Surrogate-model predictions

ML-estimated r²SCAN+rVV10 gives Cu₂ZnSiS₄(010) on a Ge(111) substrate a work per unit area to separate the interface into two free surfaces of 0.9 J/m^2.
ML-estimated r²SCAN+rVV10 predicts that Fm-3m SrCl2(111) on R-3m RbLaS2(0001) has a work per unit area to separate the interface into two free surfaces of 0.1 J/m^2.
ML-estimated r²SCAN+rVV10 predicts that Ir(111) on a Ta₂C(01−12) substrate (remark: this method has passed no lab check, and failed one on pairs that react) has a reversible work per unit area to separate the interface into two free surfaces of 4.8 J/m^2.
ML-estimated r²SCAN+rVV10 gives F-43m BeTe(111)B on Fm-3m CeO2(111) a work per unit area to separate the interface into two free surfaces of 1.1 J/m^2.
ML-estimated r²SCAN+rVV10 gives ScB₂(10-11) on a SiO₂(001) (I-42d) substrate (remark: this method failed a lab check: work of separation) a work per unit area to separate the interface into two free surfaces of 2.3 J/m^2.
ML-estimated r²SCAN+rVV10 predicts that Pb(001) on a Mo₂N(001) substrate (remark: this method has passed no lab check, and failed one on pairs that react) has a reversible work per unit area to separate the interface into two free surfaces of 1.7 J/m^2.
ML-estimated r²SCAN+rVV10 predicts that P4132 Nb3Al2C(100) on I4/mmm In(101) has a work per unit area to separate the interface into two free surfaces of 2.4 J/m^2.
ML-estimated r²SCAN+rVV10 predicts that NbTe₄(100) on a P₂O₅(100) substrate (remark: this method failed a lab check: work of separation) has a work per unit area to separate the interface into two free surfaces of 0.2 J/m^2.
ML-estimated r²SCAN+rVV10 predicts that ZrTe₂(0001) on a PrMg(110) substrate has a work per unit area to separate the interface into two free surfaces of 1.4 J/m^2.
ML-estimated r²SCAN+rVV10 gives CuAu(110) on a Cu₁₅Si₄(110) substrate a work per unit area to separate the interface into two free surfaces of 2.9 J/m^2.
ML-estimated r²SCAN+rVV10 gives Fm-3m ScB12(111) on Fd-3m LaRh2(111) a work per unit area to separate the interface into two free surfaces of 4.5 J/m^2.
ML-estimated r²SCAN+rVV10 predicts that LiGa(100) on an AuBr(001) substrate (remark: this method failed a lab check: work of separation) has a work per unit area to separate the interface into two free surfaces of 0.4 J/m^2.
ML-estimated r²SCAN+rVV10 gives Ho(10-11) on a Pt(111) substrate a work per unit area to separate the interface into two free surfaces of 5 J/m^2.
ML-estimated r²SCAN+rVV10 gives C2/m CuAl(001) on F-43m CdSe(100) (remark: this method failed a lab check: work of separation) a work per unit area to separate the interface into two free surfaces of 1.2 J/m^2.
ML-estimated r²SCAN+rVV10 gives Nb₄AlC₃(0001) on a Ca₄As₂O(101) substrate (remark: this method failed a lab check: work of separation) a work per unit area to separate the interface into two free surfaces of 1.8 J/m^2.
ML-estimated r²SCAN+rVV10 gives Ir₂Si(100) on a cubic ZnS(110) substrate (remark: this method failed a lab check: work of separation) a work per unit area to separate the interface into two free surfaces of 1.8 J/m^2.